These calculated values have been blurred a little, so none is exact

* diamond cubic Si (Fd-3m), interstitial vanadium (V, which isn't a vacancy): approximate HSE E_c − ε(1+/0) -0.51 eV
* ferroelectric orthorhombic HfO2, Sc on Hf's site next to a vacancy of O: approximate HSE06 energy of the +1/0 transition below the conduction band bottom 2.15 eV